In place of calculations or measurements, all entries below give a machine-learned model's estimate of what the named method would yield. Some random noise has been added.

ML-DFT (r2SCAN) predicts the interfacial segregation energy (energy at the preferred interface site, taking the semiconductor interior as zero) for the Hf5Si3/SiGe(110) interface with a single palladium interstitial (remark: an idealized interface) to be -1.87 eV.
For a complex of a substitutional Mg impurity and Ni at an interstitial site (Mg(Si)–Ni(i)) in Si (elemental silicon), we find the ML-hybrid DFT (HSE06) Eb for neutral pair from neutral constituents (positive if bound) to be 1.5 eV.
With exchange and correlation described by ML-hybrid DFT (HSE06), the pair binding energy for neutral defects (energy cost of separating the pair) for the (Cr_i–Re_Si) defect complex in zinc-blende SiGe (an ordered alloy) is 1.9 eV.
The ML-r2SCAN+rVV10 result for the interfacial work of separation of the CuPd(110)/WO3(010) (monoclinic tungsten trioxide structure) stack with aluminum at a coverage of 0.78 ML between the layers (remark: this method failed a lab check: a work of adhesion's change between two substrates) is 1.87 J/m^2.
Applied to the gold–manganese complex (Au$_{\mathrm{i}}$–Mn$_{\mathrm{i}}$) in 2H-molybdenum disulfide, ML-hybrid DFT (HSE06) gives the complex binding energy (isolated defects minus complex) for neutral pair from neutral constituents as 0.81 eV.
In the case of the interface between Nb(110) and Pb-terminated PbTiO3(100) (tetragonal perovskite structure) containing 10.7 boron atoms per square nanometre (remark: not checked against measurements), the work of adhesion (energy per area to part the interface into relaxed surfaces, leaving the impurity where the energy is lower) from ML-DFT (r2SCAN) is 1.1 J/m^2.
